Estimates for ideal, clean interfaces

With ML-predicted r2SCAN+rVV10, we obtain for Ta3Al2C(100)/BP(100) (remark: this method failed a lab check: work of separation) a work of separation of 3.55 J m-2.
Calculations on zinc blende-structured SiC(110) covered by Al(001) with ML-predicted r2SCAN+rVV10 (remark: this method failed its lab check) yield a work of separation of 2.58 J m-2.
Calculations on Rh(111)/CaF2(111) with ML-predicted r2SCAN+rVV10 (remark: this method failed a lab check: work of separation) yield a work of separation of 0.5 J m-2.
With ML-predicted r2SCAN+rVV10, we obtain for C2/m NbAs2(10-1) on I4/mmm TiGa3(101) a work of separation of 2.09 J m-2.
With ML-predicted r2SCAN+rVV10, we obtain for Cu6Sn5(100)/TaTe2(20-1) a work of separation of 0.71 J m-2.
Calculations on In(001)/rhombohedral BaTiO3(11-20) with ML-predicted r2SCAN+rVV10 (remark: this method failed a lab check: work of separation) yield a work of separation of 0.68 J m-2.
With ML-predicted r2SCAN+rVV10, we obtain for Fm-3m Ir(100) on P-3m1 NiTe2(0001) a work of separation of 2.71 J m-2.
Calculations on La2BiO2(101)/Nb2GaC(0001) with ML-predicted r2SCAN+rVV10 yield a work of separation of 2.38 J m-2.